Estimated by a model fitted to DFT

CuAu-type In₀.₅Ga₀.₅As, (Feᵢ–As_In) defect complex, ordered arrangement of the alloy atoms
functional: surrogate HSE06
remark: shallow levels aren't counted
(+/0) charge transition level above the VBM: 0.46 eV

4H-SiC [P63mc], Mg on C's site next to Ti on Si's site
functional: ML-HSE06
remark: shallow levels aren't counted
(+/0) charge transition level above the VBM: 0.94 eV

beta-Si₃N₄, (Si_N–Be_Si) defect complex
functional: ML-estimated HSE06
remark: shallow levels aren't counted
(-/3-) charge transition level above the VBM: 4.55 eV

2H-WS₂ [P6₃/mmc, #194], (K_W–Ge_W) defect complex
functional: ML-HSE06
remark: shallow levels aren't counted
(0/-) charge transition level above the VBM: 0.25 eV

anatase (TiO₂), (Niᵢ–Cuᵢ) defect complex
functional: ML-estimated HSE06
remark: shallow levels aren't counted
(2+/+) charge transition level above the VBM: 3.13 eV

baddeleyite-type HfO₂, (Ni_Hf–Ba_Hf) defect complex
functional: estimated HSE06
remark: shallow levels aren't counted
(0/-) charge transition level above the VBM: 1.48 eV

θ-Al₂O₃ [C2/m, #12], (N_O–Be_Al) defect complex
functional: ML-HSE06
remark: shallow levels aren't counted
(2+/+) charge transition level above the VBM: 1.53 eV

sphalerite-type CdTe, vanadium interstitial complexed with B at the Cd position
functional: ML-HSE06
remark: shallow levels aren't counted
(3+/2+) charge transition level above the VBM: 0.16 eV